Estimated by a model fitted to DFT

ML-predicted r2SCAN+rVV10 gives cubic YZn (100)/orthorhombic barium iodide (100) (remark: this method failed a lab check: work of separation) a work of separation W_sep of 0.7 J/m^2.
ML-predicted r2SCAN+rVV10 gives cubic Cu₃Au (111)/tetragonal zirconia (100) (remark: this method failed a lab check: work of separation) a work of separation W_sep of 1 J/m^2.
ML-predicted r2SCAN+rVV10 predicts that P63/mmc Ru(10-10) on P63/mcm Hf5Si3(10-11) has a work of separation W_sep of 4.9 J/m^2.
ML-predicted r2SCAN+rVV10 gives cubic niobium monoxide (100)/tetragonal Zr₉S₂ (001) a work of separation W_sep of 4.1 J/m^2.
ML-predicted r2SCAN+rVV10 predicts that Pna21 MgSiN2(100) on R-3m AgScO2(01-12) has a work of separation W_sep of 1.8 J/m^2.
ML-predicted r2SCAN+rVV10 gives cubic rubidium hexachloroplumbate (111)/β-YSF (0001) a work of separation W_sep of 0.4 J/m^2.
ML-predicted r2SCAN+rVV10 predicts that I4/mcm Ta2B(211) on Pm-3m TiRu(111) has a work of separation W_sep of 4.8 J/m^2.
ML-predicted r2SCAN+rVV10 gives cubic YPt₃ (110)/monoclinic bismuth dioxide (100) (remark: this method failed a lab check: work of separation) a work of separation W_sep of 3.2 J/m^2.